Surrogate-model predictions

Formula  Functional  Remark  Ideal work of separation [J/m2]
Fm-3m Ca(110) on Fm-3m TiC(100)  ML-r²SCAN+rVV10  -  1.42
orthorhombic Ti9Se2(100) grown on hexagonal Ti(0001)  ML-r²SCAN+rVV10  -  3.98
tetragonal ZrAl3(101) grown on zinc-blende BeTe(110)  ML-r²SCAN+rVV10  this method failed a lab check: work of separation  1.06
orthorhombic PdSi(011) grown on tetragonal SrGa4(103)  ML-r²SCAN+rVV10  -  1.9
Pnma SrNbO3(100) on P-4m2 InGaP2(100) [zincblende (110)]  ML-r²SCAN+rVV10  this method failed a lab check: work of separation  1.42
fcc Ag(100) grown on tetragonal Cu2ZnSiTe4(001)  ML-r²SCAN+rVV10  this method failed a lab check: work of separation  1.04
fcc Au(111) grown on monoclinic ScNbO4(110)  ML-r²SCAN+rVV10  this method failed a lab check: work of separation  0.62
Pbam Y4C5(010) on R-3m Sb(01-15)  ML-r²SCAN+rVV10  -  1.36
Fm-3m Pt(100) on P-6m2 WC(11-20)  ML-r²SCAN+rVV10  -  5.5
Tl(0001) on Ta-ended TaN(10−11) (tungsten carbide structure)  ML-r²SCAN+rVV10  this method has passed no lab check, and failed one on pairs that react  2.11
rhombohedral MoB2(10-14) grown on CsCl-type TbZn(100)  ML-r²SCAN+rVV10  -  3.34
TiAl(101) in contact with O-terminated PdCoO2(0001)  ML-r²SCAN+rVV10  this method has passed no lab check, and failed one on pairs that react  4.96
monoclinic Ni3Sn4(001) grown on tetragonal CoPt(001)  ML-r²SCAN+rVV10  -  3.33
Au(111) in contact with AlN(11−20)  ML-r²SCAN+rVV10  this method failed its lab check  1.34
I41/amd YSi2(103) on P63/mmc Zr(10-11)  ML-r²SCAN+rVV10  -  3.14
hexagonal WC(10-10) grown on orthorhombic InI(010)  ML-r²SCAN+rVV10  this method failed a lab check: work of separation  0.83
F-43m TiNiSn(110) on Pnma YAlO3(100)  ML-r²SCAN+rVV10  -  1.68
CuZn(110) in contact with YAlO3(001)  ML-r²SCAN+rVV10  this method failed a lab check: a work of adhesion's change between two substrates  1.22
P6/mmm TaB2(0001) on P-3m1 Rb2PtC2(10-10)  ML-r²SCAN+rVV10  this method failed a lab check: work of separation  0.83
P63/mmc NbSe2(0001) on Pnma Ca2Si(001)  ML-r²SCAN+rVV10  this method failed a lab check: work of separation  1.35
Fm-3m LaTe(100) on I-42d CuInTe2(001)  ML-r²SCAN+rVV10  this method failed a lab check: work of separation  1.22
L10 MnPt(001) grown on tetragonal Ba2SnO4(001)  ML-r²SCAN+rVV10  this method failed a lab check: work of separation  1.11
P6/mmm LaZn5(0001) on Pm-3m TbMg(111)  ML-r²SCAN+rVV10  -  2.63
orthorhombic CaTiO3(010) grown on cubic ZnS(110)  ML-r²SCAN+rVV10  -  0.82
R-3c Al2O3(01-12) on F-43m BeS(100)  ML-r²SCAN+rVV10  -  2.04
I4/mmm TiGa3(101) on P-3m1 Pr2O3(0001)  ML-r²SCAN+rVV10  this method failed a lab check: work of separation  1.39
cubic NiAl(110) grown on α-BaCu2S2(101)  ML-r²SCAN+rVV10  this method failed a lab check: work of separation  1.34
I41/amd TiO2(112) on P-4m2 Ga2AsP(001) [zincblende (100)]  ML-r²SCAN+rVV10  -  0.87
C49 ZrSi2(001) grown on tetragonal MoSi2(001)  ML-r²SCAN+rVV10  -  2.56
tetragonal CuAu(001) grown on pyrochlore Bi2Ir2O7(100)  ML-r²SCAN+rVV10  -  1.98
orthorhombic NiGe(001) grown on cubic TaC(100)  ML-r²SCAN+rVV10  -  1.86
monoclinic Pt5Se4(001) grown on hexagonal Ru7B3(11-20)  ML-r²SCAN+rVV10  -  2.68